A fitted model's guesses for materials that may not exist.

FLiBe (P2₁/m) / ML-DFT-r2SCAN (remark: without LO-TO splitting) / highest-frequency Γ mode without LO–TO splitting 899 cm^-1
amorphous TiNbTaOx (Ti:Nb:Ta = 66:30:4) / ML-r²SCAN+rVV10 (remark: a learned potential made the glass) / Young's modulus E 104 GPa
Cu4 Mg3 P4 (013) surface (Immm) / ML-DFT-r2SCAN / electron work function 4.3 eV
Ba3Si on amorphous Al2O3 / ML-DFT-r2SCAN (remark: a learned potential made the glass) / W_sep (unrelaxed) 2.3 J m⁻²